the Zn(101̄0)/ML PtSe₂ contact was studied in ML-r²SCAN+rVV10, where its unrelaxed work of separation W_sep equals 0.50 J/m2.
Pd5AgBi4 (P4/mmm) was studied in ML-r2SCAN, where its enthalpy of formation equals -0.18 eV/atom.
Within ML-r2SCAN, Cr2AsP3 (Cm) is found to have an estimated bandgap of 0.00 eV.
Br at an interstitial site in monoclinic magnesium yttrium oxide (Mg₂Y₂O₅) (C2/m, No. 12) was studied in an ML model of the study of a defect (r²SCAN, against HSE06's band edges) (remark: further charges may be stable), where its formation energy of the defect with the Fermi level at mid-gap, under growth conditions that favour it equals 4.84 eV.
rhombohedral C₄Mg₃O₁₂Pb (R32, No. 155) was studied in ML-r2SCAN, where its conduction-band effective mass equals 2.44 m_0.
Within ML-r2SCAN, trigonal NbRhScTa₈Y₄ (P3̄, No. 147) is found to have an incompressibility of 111 GPa.
an orthorhombic intermetallic Y₂AgIn₂(001) slab (Amm2, No. 38) was studied in ML-RPBE, where its adsorption energy of atomic hydrogen at the GGA-RPBE level equals -0.34 eV.
Within ML-r2SCAN, orthorhombic As₂CaO₁₀Ta₂ (Pnma, No. 62) (temp. 300 K) is found to have a kL (no isotope scattering) of 2.19 W/(m K).
Within ML-r²SCAN+rVV10 with HSE06 band edges, P63/mmc V2AlC(0001) on F-43m YNiBi(110) (remark: this method failed a lab check) is found to have a ΦBn of 0.09 eV.
Mg on Al's site in AgSr2AlTe4 (I-42m) (in the growth that favours it most) was studied in ML-r²SCAN+rVV10 with HSE06 band edges (remark: further charges may be stable), where its formation energy (EF = Eg/2) equals -0.02 eV.
Within ML-r2SCAN, a crystalline Zr₃TiN₄/ZrO₂ gate stack, with 7 O/nm² at the interface (remark: a learned potential made the glass) is found to have an unrelaxed work of separation of 4.99 J/m2.
monoclinic InO₆SbSr₂ (P2₁/c, No. 14) was studied in ML-r2SCAN, where its ion-clamped dielectric constant (r²SCAN) equals 3.90.
Within ML-HSE06 on a learned potential's paths, Ca migration by the vacancy mechanism in CaBi2O4 (C2/m) (charge: 2, path: the easiest) is found to have a diffusion barrier of 0.90 eV.
Within ML-r²SCAN and r²SCAN+rVV10, orthorhombic As₂Se₅Sn₂ (Pmm2, No. 25) is found to have a static relative permittivity of 162.
a-As₁₆Sb₉Se₇₅ was studied in ML-r²SCAN+D3 (remark: a learned potential made the glass), where its formation energy per atom equals 0.00 eV/atom.
Within ML-r2SCAN, rhombohedral O₃SiZn (R3̄c, No. 167) is found to have an enthalpy of formation of -2.32 eV/atom.
The (111) surface of BaCa4MoN4 (P4/nbm) was studied in ML-r2SCAN, where its E_surf equals 0.60 J/m2.
Within ML-r²SCAN with HSE06 band edges, a S vacancy in cubic copper vanadium sulfide (Cu₃VS₄) (P4̄3m, No. 215) (in the growth regime where the defect forms most readily) (remark: further charges may be stable) is found to have a formation energy (EF = Eg/2) of 2.63 eV.
Ba6TiMn3As8Pb2O36 (C2/c) was studied in ML-r²SCAN and HSE06, where its static relative permittivity equals 14.5.
Within ML-r2SCAN, monoclinic CaGeO₅Zr (C2/c, No. 15) is found to have an ion-clamped dielectric constant (r²SCAN) of 3.57.
Within ML-r²SCAN+U+rVV10, the (110) facet of tetragonal copper aluminum oxide (CuAl₂O₄) (P4₂/mbc, No. 135) is found to have an E_vac − E_VBM of 6.22 eV.
Within ML-r2SCAN, monoclinic Cu₆MgO₈Ra₂Zr (P2/m, No. 10) is found to have a mean κ_lat at room temperature with no phonon–isotope scattering (r2SCAN phonon BTE) of 1.98 W/(m K).
Within ML-r²SCAN+rVV10, amorphous In96W3Sn1 oxide (remark: a learned potential made the glass) is found to have a modulus of elasticity of 107 GPa.
Within an ML model of a dielectric-dependent hybrid + spin-orbit coupling, the CaZrO₃/LaAlO₃ interface, coherently strained to (001)-oriented SrTiO₃ (remark: this method failed a lab check) is found to have a ΔEc (second layer relative to the first layer) of -0.40 eV.
rhombohedral titanium aluminum ruthenium oxide (TiAl₂RuO₆) (R3, No. 146) was studied in ML-r²SCAN+U and HSE06, where its static relative permittivity equals 16.9.
Within ML-r²SCAN with hybrid band edges, the Be₀.₉Zr₀.₁O₁.₁–GaN interface (remark: a learned potential made the glass; this method failed a lab check) is found to have a ΔEc (insulator relative to the semiconductor) of 2.69 eV.
amorphous Ga89Ge11 oxide was studied in ML-r2SCAN (remark: a learned potential made the glass), where its total dielectric constant (electronic + ionic) equals 10.9.
a crystalline NiPt/SiO₂ gate stack was studied in ML-r2SCAN (remark: a learned potential made the glass; this method failed a lab check), where its effective work function of the metal on the dielectric equals 5.03 eV.
ZnTiO₃(0001) covered by Zr(0001) was studied in ML-r²SCAN+rVV10 (remark: this method failed a lab check), where its reversible work per unit area to separate the interface into two free surfaces equals 2.84 J/m2.
a largely disordered Zr/Al₂O₃ gate stack, with 7 O/nm² at the interface was studied in ML-r2SCAN (remark: a learned potential made the glass), where its unrelaxed work of separation equals 2.60 J/m2.
Within ML-r2SCAN, Pt solute in Rh at 750 K is found to have a grain boundary segregation free energy of -0.22 eV.
Within ML-r²SCAN+rVV10, R-3m SrCN2(01-12) on P42/mnm GeO2(101) (remark: this method failed a lab check) is found to have a work per unit area to separate the interface into two free surfaces of 1.12 J/m2.